Estimated by a model fitted to DFT

Compound, Symmetry, System, Method, Remark, Result
WS2, -, "diffusing Mo interstitials [0], bulk 2H", ML-predicted r2SCAN, -, migration enthalpy 1.25 eV
"zircon, ZrSiO4", -, substitutional S on the O sublattice next to a F atom at an interstitial site, ML-estimated HSE06, -, pair binding energy for a Fermi level at the valence band's top 1.63 eV
cubic yttrium oxide, -, Zr dopant on an Y site adjacent to a vanadium interstitial defect, surrogate HSE06, shallow levels aren't counted, (+3/+2) defect level above the top of the valence band 3.03 eV
zinc-blende SiGe, -, "complex of germanium in place of one silicon atom and a missing silicon atom, an ordered alloy", ML-estimated HSE06, -, binding energy (positive if they attract) (Ge_Si(0) + v_Si(-2) → Ge_Si–v_Si(-2)) 0.19 eV
"crystalline InGaZnO4, with Ga and Zn ordered in rows", -, Ag on In's site next to Zr on Zn's site, ML-predicted HSE06, -, equilibrium binding energy at mid-gap 1.36 eV
cubic BAs, F-43m, "Sn on B's site next to interstitial vanadium (V, which isn't a vacancy)", ML-estimated HSE06 hybrid DFT, -, pairing energy (> 0 is attractive) for neutral pair from neutral constituents 0.38 eV
antiferrodistortive SrTiO3, -, complex of F replacing an O atom and substitutional Fe on the Sr sublattice, ML-estimated HSE06, -, binding energy (positive if they attract) (F_O(+1) + Fe_Sr(+1) + h⁺ → F_O–Fe_Sr(+3)) 0.02 eV
monoclinic ZrO2, P21/c, Ga on Zr's site next to interstitial C, ML-estimated HSE06, shallow levels aren't counted, energy of the 0/-1 transition above the valence band top 3.44 eV